Values estimated by a neural network for real and hypothetical materials.

Compound & Method & Predicted second layer's gap [eV] \\
\hline
junction between In$_{0.3125}$Ga$_{0.6875}$As and Al$_{0.25}$Ga$_{0.75}$As$_{0.8125}$Sb$_{0.1875}$ grown on InP(001) & ML-HSE06 + spin-orbit coupling & 1.0 \\
Al0.125Ga0.875P0.5Sb0.5/Hg0.1875Mg0.8125S0.75Se0.25 on Ge(110) & ML-HSE06 + spin-orbit coupling & 2.8 \\
junction between Si$_{0.21875}$Ge$_{0.78125}$ and Si$_{0.875}$Ge$_{0.0625}$Sn$_{0.0625}$ grown on Si$_{0.4375}$Ge$_{0.5625}$(001) & ML-HSE06 + spin-orbit coupling & 0.8 \\
Al0.4375Ga0.5625As0.625P0.375/Cd0.0625Mg0.9375S0.4375Se0.5625 on InP(001) & ML-HSE06 + spin-orbit coupling & 3.5 \\
junction between GaAs$_{0.5}$Sb$_{0.5}$ and In$_{0.625}$Ga$_{0.375}$As grown on CdSe(001) & ML-HSE06 + spin-orbit coupling & 0.31 \\
junction between Mg$_{0.125}$Zn$_{0.875}$O and Mg$_{0.375}$Zn$_{0.625}$O grown on GaN(0001) & ML-HSE06 + spin-orbit coupling & 3.3 \\
junction between Al$_{0.5}$Ga$_{0.5}$N and Mg$_{0.125}$Cd$_{0.25}$Zn$_{0.625}$O grown on ZnO(0001) & ML-HSE06 + spin-orbit coupling & 2.2 \\
junction between InSb and InAs$_{0.6875}$P$_{0.3125}$ grown on AlSb(001) & ML-HSE06 + spin-orbit coupling & 0.36 \\